Estimated by a model fitted to DFT

Q: What does ML-estimated hybrid DFT (HSE06) give for Ag on Mg's site next to F on O's site in MgO in Fm-3m?
A: The complex binding energy (Ag_Mg^{-1} + F_O^{+1} → (Ag_Mg-F_O)^{0}, energy cost of separating the pair) is 0.83 eV.

Q: What does estimated hybrid DFT (HSE06) give for the Fe_Ge–V_Ge complex in hexagonal GeO2?
A: The complex binding energy (EF at the CBM, energy cost of separating the pair) is -1.31 eV.

Q: What does estimated hybrid DFT (HSE06) give for the C_Al–Li_Al complex in sapphire (Al2O3)?
A: The complex binding energy (C_Al^{+1} + Li_Al^{-2} → (C_Al-Li_Al)^{-1}, energy cost of separating the pair) is 1.63 eV.

Task: estimate the ML-hybrid DFT (HSE06) result for La on Hf's site next to Te on O's site in monoclinic HfO2 in P21/c.
Answer: complex binding energy (La_Hf^{-1} + Te_O^{+2} → (La_Hf-Te_O)^{+1}, energy cost of separating the pair) 1.19 eV

Q: What does ML-estimated hybrid DFT (HSE06) give for the S_C–Sb_C complex in diamond (C)?
A: The complex binding energy (S_C^{-1} + Sb_C^{+1} + e⁻ → (S_C-Sb_C)^{-1}, energy cost of separating the pair) is 3.42 eV.

Task: estimate the ML-estimated hybrid DFT (HSE06) result for the Na_Zr–P_Si complex in zircon (ZrSiO4).
Answer: complex binding energy (Na_Zr^{-1} + P_Si^{+1} → (Na_Zr-P_Si)^{0}, energy cost of separating the pair) 0.7 eV

Q: What does ML-hybrid DFT (HSE06) give for C on O's site next to C on O's site in cubic Y2O3 in Ia-3?
A: The complex binding energy (neutral pair from neutral constituents, energy cost of separating the pair) is 4.45 eV.

Q: What does ML-estimated hybrid DFT (HSE06) give for the Ge_Si–V_Si complex in diamond cubic Si?
A: The complex binding energy (EF at midgap, energy cost of separating the pair) is 0.43 eV.